Approximate values: calculated results with some random noise added.

For Ge on (001)-oriented Si0.25Ge0.75 with P occupying Ge or Si lattice sites at the interface (1.59·10¹⁴ at./cm²) (remark: the alloy is an ordered stand-in), the approximate r2SCAN meta-GGA energy relative to the main interface site (in place of Si, in the second atomic layer of Si0.25Ge0.75) is about 0.03 eV.
The approximate r2SCAN meta-GGA result for the energy relative to the main interface site (in place of Ge, in the third atomic layer of Si0.75Ge0.25) of Mg_Ge or Mg_Si at the interface between Si and the Si0.75Ge0.25(001) substrate (1.66·10¹⁴ at./cm²) (remark: the alloy is an ordered stand-in) is 0.04 eV.
System: the Si0.5Ge0.5/Ge(001) heterojunction with an interfacial Ge or Si atom replaced by In (1.55·10¹⁴ at./cm²) (remark: the alloy is an ordered stand-in); functional: approximate r2SCAN meta-GGA; energy relative to the main interface site (in place of Ge, in the interior of Ge): about -0.03 eV.
As for Sc substituting for Ga or In at the In0.25Ga0.75As/GaAs(001) interface (1.56·10¹⁴ at./cm²), the energy relative to the main interface site (in place of In, in the second atomic layer of In0.25Ga0.75As) with approximate r2SCAN meta-GGA comes out at about 0.26 eV.
With the approximate r2SCAN meta-GGA functional, the energy relative to the main interface site (in place of Si, in the first atomic layer of Si0.5Ge0.5) for N_Ge or N_Si at the Si0.5Ge0.5/Si(001) interface (1.69·10¹⁴ at./cm²) (remark: another sort of site lies lower; the alloy is an ordered stand-in) works out to 0.0 eV.
Note on S_Ge or S_Si at the Si0.5Ge0.5/Si(111) interface (1.95·10¹⁴ at./cm²) (remark: the alloy is an ordered stand-in): energy relative to the main interface site (in place of Si, in the third atomic layer of Si) with approximate r2SCAN meta-GGA is about 0.13 eV.
The energy relative to the main interface site (in place of Al, in the second atomic layer of In0.5Al0.5As) that approximate r2SCAN meta-GGA assigns to Fe substituting for Al or In at the In0.5Al0.5As/InP(001) interface (1.43·10¹⁴ at./cm²) is about 0.1 eV.
Applied to the Si0.5Ge0.5/Si(111) interface containing Na interstitials (1.95·10¹⁴ at./cm²) (remark: the alloy is an ordered stand-in), approximate HSE06 hybrid DFT gives the energy relative to the main interface site (as an interstitial, in the interior of Si) as about 0.17 eV.
